anti-CdI2-type Nb2C(0001) covered by In(101)
functional: ML-r²SCAN+rVV10
remark: this method failed a lab check
ideal work of separation: 3.12 J/m^2